Estimated by a model fitted to DFT

At the ML-estimated r²SCAN+rVV10 level, a ScGe2(021)/NbSb2(001) junction shows a work of separation of 2.27 J/m².